Cs3BeSnW3F25 (space group Ima2); ML-r2SCAN meta-GGA; formation energy: -3.0 eV/atom
Hf4ZnN2 (space group Cmcm), (111) surface; ML-r2SCAN+rVV10; work function: 3.7 eV
Mo3Nb/a-ZrO2 stack; ML-r2SCAN meta-GGA (remark: a learned potential made the glass; this method failed a lab check); effective work function: 4.0 eV
crystalline Pt3Ru/a-Al2O3 stack; ML-r2SCAN meta-GGA (remark: a learned potential made the glass; this method failed a lab check); effective work function: 5.5 eV
W(110) on NaCl(110) (rock salt structure); ML-r2SCAN+rVV10 with HSE06 band edges; electron barrier: 2.1 eV
HfSr2S4 (space group I4/mmm); ML-r2SCAN and r2SCAN+rVV10; static dielectric constant: 38
PuRu3C (space group Pm-3m), C migration by the interstitial mechanism, path: the easiest; ML-r2SCAN on a learned potential's paths; migration barrier: 1.4 eV
amorphous Ge26Se74; ML-r2SCAN meta-GGA (remark: a learned potential made the glass); static dielectric constant: 8
film of Sn(100) on BaO-terminated cubic perovskite-type BaTiO3(001); ML-r2SCAN+rVV10 with HSE06 band edges; electron barrier: 1.2 eV
Sn9Ni14Hf21 (space group R-3m), (0001) slab; ML-r2SCAN+rVV10; work function: 4.2 eV
Zn2Ag6Ba (space group P4/mmm); ML-DFT (PBEsol); bulk modulus: 71 GPa
La4HgO7 (space group Pmn21); ML-r2SCAN meta-GGA; hole mass: 3.0 m_e